According to ML-r2SCAN+rVV10, amorphous Ag39Ge27Ga34 (remark: a learned potential made the glass) has a density of 7.13 g/cm³.
According to ML-r2SCAN+rVV10, non-crystalline Zn0.52In0.33W0.15O1.465 (remark: a learned potential made the glass) has a density of 6.48 g/cm³.